Estimated by a model fitted to DFT

Crystal, Symmetry, System, Theory, Remark, Result
4H-silicon carbide, -, substitutional Ge impurity at the Si site adjacent to a substitutional Te impurity at the Si site (Ge_Si–Te_Si), surrogate HSE06, shallow levels aren't counted, (1+/0) charge transition level above the VBM 2.33 eV
c-silicon, -, Sb on a lattice site adjacent to an interstitial vanadium atom, ML-HSE06, shallow levels aren't counted, (1+/0) charge transition level above the VBM 0.95 eV
wurtzite aluminum nitride, "P6₃mc, no. 186", substitutional C impurity at the Al site adjacent to an interstitial Co atom (C_Al–Coᵢ), estimated HSE06, shallow levels aren't counted, (3+/2+) charge transition level above the VBM 1.09 eV
m-hafnium oxide, -, substitutional As impurity at the O site adjacent to an interstitial F atom (As_O–Fᵢ), surrogate HSE06, shallow levels aren't counted, (0/2-) charge transition level above the VBM 3.09 eV
alpha-alumina, -, substitutional Sn impurity at the Al site adjacent to a substitutional Ti impurity at the Al site (Sn_Al–Ti_Al), ML-HSE06, shallow levels aren't counted, (2+/1+) charge transition level above the VBM 3.58 eV